ML-r2SCAN meta-GGA gives a (112)-oriented Ta₄Nb₈Ga₃Ir surface in P4₂/mmc a surface energy σ of 2.32 J/m². ML-r2SCAN meta-GGA gives a Ca₃Cd gate electrode on a-ZrO₂ (remark: a learned potential made the glass; this method failed a lab check) an effective metal work function of 3.53 eV. ML-DFT (PBEsol) gives PuIrLi in Pnma a heat of formation of -0.34 eV atom⁻¹. ML-HSE06 hybrid DFT predicts that HfNbAl₂ in Pnma has a predicted E_g of 0.00 eV.